Surrogate-model predictions for real and hypothetical materials

compound	space group	method	Drude plasma frequency [eV]
Pd5Ir2Li	I4/mmm	ML-r²SCAN	4.9